| Compound | Functional | Interface energy per unit area [J/m2] |
|---|---|---|
| interface between MgIn and N-terminated diamond(001) | ML-DFT-r2SCAN | 2.2 |
| interface between PdSb and CdSe(000-1) | ML-DFT-r2SCAN | 0.7 |